Machine-learning estimates, not calculations

theta-aluminum oxide, complex formed by a Mg substitutional on Al and a Lu substitutional on Al
functional: surrogate HSE06 hybrid DFT
binding energy (positive if they attract) (Lu_Al(0) + Mg_Al(0) → Lu_Al–Mg_Al(0)): 0.36 eV

periclase (magnesia), complex formed by a K substitutional on Mg and an Ag substitutional on Mg
functional: ML-predicted HSE06 hybrid DFT
remark: shallow levels aren't counted
transition level above valence band (-1/-2): 2.83 eV

HfSiO4 in I41/amd, In on Si's site next to interstitial Mn
functional: ML-HSE06 hybrid DFT
binding energy (positive if they attract) (In_Si(-1) + Mn_i(0) → In_Si–Mn_i(-1)): 0.45 eV

rutile germania in P42/mnm, #136, Mn_{i} migration, 1+ charge state
functional: ML-HSE06 hybrid DFT
migration barrier: 0.56 eV

monoclinic zirconium dioxide in P21/c, #14, complex formed by interstitial K and the Zr vacancy
functional: ML-HSE06 hybrid DFT
remark: shallow levels aren't counted
transition level below conduction band (+1/-1): 3.6 eV

zinc blende ZnS in F-43m, #216, V_{Zn}-mediated La_{Zn} diffusion, 1- charge state
functional: ML-predicted r2SCAN meta-GGA
migration barrier: 1.88 eV

TiC in Fm-3m, As migration by the vacancy mechanism, rock-salt, on C's site, paired with a vacancy of C
functional: ML-estimated r2SCAN meta-GGA
migration barrier: 4.48 eV

2H-molybdenum disulphide, complex formed by interstitial F and a Ca substitutional on Mo
functional: ML-HSE06 hybrid DFT
remark: shallow levels aren't counted
transition level above valence band (-1/-2): 0.84 eV